Estimated by a model fitted to DFT

formula  method  remark  work of separation [J/m²]
TiRu (100) grown on FeNi (001)  ML-estimated r2SCAN+rVV10  -  3.99
LaGa2 (0001) grown on InP (111)B  ML-estimated r2SCAN+rVV10  this method failed a lab check: work of separation  2.92
Ta6S (001) grown on rhombohedral GeTe (11-20)  ML-estimated r2SCAN+rVV10  this method failed a lab check: work of separation  3.07
SnO (001) grown on Cu2S (101)  ML-estimated r2SCAN+rVV10  -  0.64
PbI2 (0001) [4H polytype] grown on K2PdCl4 (100)  ML-estimated r2SCAN+rVV10  -  0.13
TiAl (110) grown on PbCl2 (100)  ML-estimated r2SCAN+rVV10  this method failed a lab check: work of separation  1.08
TaAs (001) grown on Pt2Ge (10-10)  ML-estimated r2SCAN+rVV10  -  4.49
CuAl (11-2) grown on CaSe (100)  ML-estimated r2SCAN+rVV10  this method failed a lab check: work of separation  0.78
SiTe2 (0001) grown on SrIn2P2 (0001)  ML-estimated r2SCAN+rVV10  this method failed a lab check: work of separation  0.93
Pm-3m LaPd3(110) on Pm-3m LaPb3(100)  ML-estimated r2SCAN+rVV10  -  2.34
MgPSe3 (0001) grown on Ta2O5 (100)  ML-estimated r2SCAN+rVV10  -  0.3
CsCl (100) grown on BiGaO3 (001)  ML-estimated r2SCAN+rVV10  -  0.52
Re (0001) grown on AgCoO2 (0001)  ML-estimated r2SCAN+rVV10  this method failed a lab check: work of separation  2.68
R-3c Zr3O(0001) on Cmc21 Mg2PN3(100)  ML-estimated r2SCAN+rVV10  this method failed a lab check: work of separation  1.9
Ga (111) grown on InGaN2 (100) [wurtzite (11-20)]  ML-estimated r2SCAN+rVV10  this method failed a lab check: work of separation  1.96
Al (100) grown on ZnAl2Se4 (100)  ML-estimated r2SCAN+rVV10  this method failed a lab check: work of separation  0.46